Task: estimate the ML-r2SCAN with HSE06 band edges result for cadmium substituting for thulium in TmAgTe₂ in No. 19 (growth conditions giving the lowest defect formation energy) (remark: further charges may be stable).
Answer: defect formation energy E^f for a mid-gap Fermi level -0.08 eV

Q: What does ML-r2SCAN+rVV10 with HSE06 band edges give for O vacancy in CoSnO3 in P21/m (in the growth that favours it most) (remark: further charges may be stable)?
A: The defect formation energy E^f for a mid-gap Fermi level is 1.01 eV.

Task: estimate the ML-r2SCAN with HSE06 band edges result for a silver-on-silicon antisite defect in Ag₂SiSeS₂ in No. 44 (growth conditions giving the lowest defect formation energy) (remark: further charges may be stable).
Answer: defect formation energy E^f for a mid-gap Fermi level 1.32 eV

Task: estimate the ML-r2SCAN+rVV10 with HSE06 band edges result for a sulfur monovacancy in lithium disulfide in No. 194 (growth conditions giving the lowest defect formation energy) (remark: further charges may be stable).
Answer: defect formation energy E^f for a mid-gap Fermi level 0.50 eV

Q: What does ML-r2SCAN with HSE06 band edges give for vanadium substituting for strontium in Ra₃SrO₄ in No. 65 (growth conditions giving the lowest defect formation energy) (remark: further charges may be stable)?
A: The defect formation energy E^f for a mid-gap Fermi level is -0.55 eV.

Task: estimate the ML-r2SCAN with HSE06 band edges result for aluminum substituting for zinc in zinc tin phosphide in No. 122 (growth conditions giving the lowest defect formation energy) (remark: further charges may be stable).
Answer: defect formation energy E^f for a mid-gap Fermi level 0.18 eV

Q: What does ML-r2SCAN with HSE06 band edges give for germanium substituting for arsenic in TaRuAs in No. 216 (growth conditions giving the lowest defect formation energy) (remark: further charges may be stable)?
A: The defect formation energy E^f for a mid-gap Fermi level is 0.35 eV.

Task: estimate the ML-r2SCAN with HSE06 band edges result for Zr on Gd's site in GdZr6TaO16 in P1 (in the growth that favours it most) (remark: further charges may be stable).
Answer: defect formation energy E^f for a mid-gap Fermi level -1.22 eV